Predictions of a model fitted to DFT for materials that may not exist.

an ML model of a learned potential run on amorphous Si76Mg24 oxide finished: mass density (ρ) = 2.33 g/cm^3
ML-HSE06 run on Na2NiF5 [R3] finished: high-frequency dielectric constant ε∞ = 2.19
ML-r²SCAN+U run on triclinic Mn₉O₃₂P₈ [P1̄] finished: shear modulus = 39.1 GPa
ML-r2SCAN run on Cs2BaTe3O12 [R-3m] finished: average electron effective mass = 0.56 m_0
ML-r2SCAN run on monoclinic Be₂CsF₆Na [C2/c] finished: predicted band gap Eg = 7.71 eV
ML-r2SCAN run on glassy Mo₇₅Nb₁₆Co₉ (remark: a learned potential made the glass; the modulus is about 15% above a fully relaxed glass's) finished: Young's modulus E = 154 GPa
ML-r2SCAN run on orthorhombic Ag₁₇S₁₆V₂Y₆ [Cmcm] (remark: without LO-TO splitting) finished: highest-frequency Γ mode without LO–TO splitting = 350 cm-1
ML-r²SCAN+rVV10 with HSE06 band edges run on Cu3Au-type VIr₃(111)/orthorhombic ScAlO₃(001) interface, fit 4 (remark: this method failed a lab check) finished: n-type Schottky barrier height = 2.96 eV
ML-r2SCAN run on glassy Ni₇₀P₁₃B₁₂Co₅ (remark: a learned potential made the glass; the modulus is about 15% above a fully relaxed glass's) finished: Young's modulus E = 127 GPa
ML-r²SCAN+rVV10 with HSE06 band edges run on P63/mmc Cd(0001) on I222 Ag2BaSnS4(010) (remark: this method failed a lab check) finished: n-type Schottky barrier height = 0.46 eV
ML-r²SCAN with hybrid band edges run on amorphous Ti₂B₂O₇ on an InGaSb₂ substrate (remark: a learned potential made the glass; this method failed a lab check) finished: conduction band offset (insulator relative to the semiconductor) = 1.96 eV
ML-r²SCAN+rVV10 run on orthorhombic AlAsBe₂Te₂ [Cmc2₁] finished: shear modulus = 41.6 GPa
ML-r2SCAN run on orthorhombic CaIn₄Pd [Cmcm] finished: room-temperature resistivity = 16.2 micro-ohm cm
ML-r²SCAN+rVV10 run on KCu3S2 [I212121] finished: ΔHf = -0.53 eV atom⁻¹
ML-r²SCAN+rVV10 with HSE06 band edges run on face-centered cubic Au(111)/tetragonal Ga₂AsP(100) [zincblende (110)] interface (remark: this method failed a lab check) finished: n-type Schottky barrier height = 1.15 eV
ML-r2SCAN run on triclinic C₁₁H₁₄OS [P1̄], (001) surface finished: r2SCAN Ead(OOH) = 4.30 eV